Machine-learning estimates, not calculations

According to ML-predicted r2SCAN+rVV10, hexagonal Mg(10-10) on top of cubic HfW2(110) has a work of separation per unit area of 2.94 J/m2.
At the ML-predicted r2SCAN+rVV10 level, orthorhombic AgCuS(010) on top of half-Heusler ThNiSn(110) shows a work of separation per unit area of 2.11 J/m2.
At the ML-predicted r2SCAN+rVV10 level, orthorhombic BaPd(111) on top of tetragonal Ba3SiO5(112) (remark: this method failed a lab check: work of separation) shows a work of separation per unit area of 1.01 J/m2.
At the ML-predicted r2SCAN+rVV10 level, cubic PbS(100) on top of antifluorite K2Te(111) shows a work of separation per unit area of 0.29 J/m2.
At the ML-predicted r2SCAN+rVV10 level, orthorhombic HfSi2(010) on top of orthorhombic V6Si5(010) shows a work of separation per unit area of 3.81 J/m2.
At the ML-predicted r2SCAN+rVV10 level, R32 Ni3Se2(10-11) on P4/mmm TiAlN2(110) [rock salt (100)] shows a work of separation per unit area of 1.41 J/m2.
At the ML-predicted r2SCAN+rVV10 level, perovskite Ti3AlC(100) on top of tetragonal FeNi(100) shows a work of separation per unit area of 3.73 J/m2.
At the ML-predicted r2SCAN+rVV10 level, orthorhombic CaSO4(100) on top of zircon-type YVO4(100) shows a work of separation per unit area of 1.19 J/m2.
At the ML-predicted r2SCAN+rVV10 level, tetragonal Co2B(101) on top of hexagonal ZnO(0001)A (remark: this method failed a lab check: work of separation) shows a work of separation per unit area of 2.02 J/m2.
At the ML-predicted r2SCAN+rVV10 level, hexagonal WC(10-10) on top of cubic LaRu2(111) shows a work of separation per unit area of 3.61 J/m2.
At the ML-predicted r2SCAN+rVV10 level, P63/mcm Ta5N6(0001) on I4/mmm SrGa4(112) shows a work of separation per unit area of 2.14 J/m2.
At the ML-predicted r2SCAN+rVV10 level, Na(110) on B-ended NbB2(0001) (aluminium diboride structure) (remark: this method has passed no lab check, and failed one on pairs that react) shows an interface separation energy of 1.94 J/m2.
According to ML-predicted r2SCAN+rVV10, orthorhombic YGe(001) on top of orthorhombic MgGeN2(100) (remark: this method failed a lab check: work of separation) has a work of separation per unit area of 2.36 J/m2.
According to ML-predicted r2SCAN+rVV10, cubic LaPb3(110) on top of tetragonal Sr4P2O(001) (remark: this method failed a lab check: work of separation) has a work of separation per unit area of 1.02 J/m2.
At the ML-predicted r2SCAN+rVV10 level, P-6m2 ZrTe(11-20) on P63/mmc Mo2GaC(0001) shows a work of separation per unit area of 2.89 J/m2.
At the ML-predicted r2SCAN+rVV10 level, cubic HfRu(110) on top of NaTl-type LiGa(110) shows a work of separation per unit area of 2.88 J/m2.
According to ML-predicted r2SCAN+rVV10, CsCl-type TmTl(110) on top of stannite Cu2CdGeTe4(110) (remark: this method failed a lab check: work of separation) has a work of separation per unit area of 1.51 J/m2.
At the ML-predicted r2SCAN+rVV10 level, tetragonal AlInAs2(100) [zincblende (110)] on top of orthorhombic Ba2ZnAs2(110) shows a work of separation per unit area of 0.81 J/m2.
According to ML-predicted r2SCAN+rVV10, tetragonal Nb5Te4(100) on top of cubic MgSe2(110) (remark: this method failed a lab check: work of separation) has a work of separation per unit area of 0.53 J/m2.
According to ML-predicted r2SCAN+rVV10, tetragonal SnO2(100) on top of cubic OsSi(100) has a work of separation per unit area of 2.22 J/m2.
At the ML-predicted r2SCAN+rVV10 level, trigonal La2O3(0001) on top of tetragonal PdSe(100) shows a work of separation per unit area of 0.94 J/m2.
At the ML-predicted r2SCAN+rVV10 level, tetragonal ZrS(001) on top of tetragonal Sr4As2O(001) (remark: this method failed a lab check: work of separation) shows a work of separation per unit area of 0.47 J/m2.
At the ML-predicted r2SCAN+rVV10 level, tetragonal Nb4O5(101) on top of rutile IrO2(100) shows a work of separation per unit area of 3.26 J/m2.
At the ML-predicted r2SCAN+rVV10 level, cubic ZrIr3(111) on top of tetragonal MoSi2(001) shows a work of separation per unit area of 4.4 J/m2.